Predictions of a model fitted to DFT (not first-principles results).

crystal	space group	system	functional	result
Ca₃Hf₂TiAs₃H₃O₁₅	No. 12	-	ML-HSE06	electronic permittivity 3.38
PbInO(BO₃)	No. 62	for T = 300 K	ML-r2SCAN	isotopically pure lattice thermal conductivity 3.00 W/(m K)
In₃P	No. 166	-	ML-r²SCAN+rVV10	bulk modulus 48.6 GPa
C4H7NO6P2S2	P-1	-	ML-r²SCAN+rVV10	hole mass 7.1 m_e